Estimated by a model fitted to DFT

MgO in Fm-3m, mobile interstitial Cl with charge -1, rock-salt | ML-estimated r2SCAN | diffusion barrier: 1.08 eV
LaAlO3 in R-3c, mobile interstitial B in charge state -1, rhombohedral | ML-predicted r2SCAN | migration barrier: 1.82 eV
GaN in P63mc, Mo migration by the vacancy mechanism, wurtzite, on Ga's site, paired with a vacancy of Ga, charge 0 | ML-estimated HSE06 | long-range migration barrier: 2.8 eV
Sc2O3 in Ia-3, migration of interstitial fluorine, bixbyite, charge -1 | ML-predicted r2SCAN | rate-limiting migration barrier: 1.57 eV
GaP in F-43m, migration of interstitial Ge, zinc-blende, charge 0 | ML-predicted r2SCAN | long-range migration barrier: 0.8 eV
SiC in F-43m, interstitial rhenium diffusion, 3C, charge +1 | estimated HSE06 | diffusion barrier: 2.64 eV
BAs in F-43m, mobile interstitial Hf in the +2 charge state, zinc-blende | estimated r2SCAN | hopping barrier for long-range diffusion: 2.39 eV
rhombohedral LiTaO3, mobile interstitial Au in the +2 charge state | estimated HSE06 | diffusion barrier: 1.57 eV
rutile SnO2, interstitially diffusing I in charge state +1 | estimated r2SCAN | activation energy for migration: 0.59 eV
monoclinic ZrO2, 0 state of interstitially diffusing Ag | estimated HSE06 | energy barrier for diffusion (excluding formation): 1.93 eV
hexagonal La2O3, +1 state of substitutional P on the O sublattice diffusing with a O vacancy | estimated r2SCAN | energy barrier for diffusion (excluding formation): 1.49 eV
rock-salt TiC, Ru on the C site paired with a C vacancy | estimated r2SCAN | migration barrier: 4.78 eV
GeO2, B atom at an interstitial site carrying total charge +3, rutile | ML-estimated r2SCAN | migration barrier: 1.04 eV
Cu2O in Pn-3m, +2 state of interstitial Pd, cuprite | ML-r2SCAN | migration energy: 0.75 eV
monoclinic HfO2, N_O + V_O complex, q = -1 | estimated r2SCAN | diffusion barrier: 3.04 eV
ZnS in F-43m, Ta(i) [+2], zinc-blende | estimated r2SCAN | migration enthalpy: 1.28 eV
fluorite-type NiSi2, vacancy-assisted In on Si sites (with V_Si) | surrogate r2SCAN | energy barrier for diffusion (excluding formation): 1.97 eV
ZnTe, Hf atom at an interstitial site [+1], zinc-blende | ML-predicted HSE06 | migration barrier: 1.73 eV
Si in Fd-3m, Co hopping via vacancies, diamond-cubic, on Si's site, paired with a vacancy of Si, charge +2 | ML-HSE06 | long-range migration barrier: 1.5 eV
C, +2 state of S atom at an interstitial site, diamond-cubic | ML-estimated HSE06 | hopping barrier for long-range diffusion: 2.67 eV
ZnSe, Fe_Zn-V_Zn pair [+1], zinc-blende | estimated r2SCAN | hopping barrier for long-range diffusion: 1.65 eV
AlN in P63mc, Ta_int carrying total charge +5, wurtzite | ML-r2SCAN | migration barrier: 2.18 eV
Ge in Fd-3m, P migration by the interstitial mechanism, diamond-cubic, charge 0 | estimated r2SCAN | long-range migration barrier: 0.43 eV
Ru, vacancy-assisted Ba on Ru sites (with V_Ru), hcp | ML-predicted r2SCAN | rate-limiting migration barrier: 2.74 eV